Machine-learning estimates, not calculations

Crystal  Theory  Remark  Work of separation [J/m²]
NbPd₃(101)/FeAl₆(111) stack  surrogate r²SCAN+rVV10  -  3.86
AgGaSe₂(101)/MgF₂(110) stack  surrogate r²SCAN+rVV10  -  0.46
TaMoN(001)/ScPt(110) stack  surrogate r²SCAN+rVV10  -  1.81
Hf₃AlN(001)/MoSe₂(0001) stack  surrogate r²SCAN+rVV10  this method failed a lab check: work of separation  1.32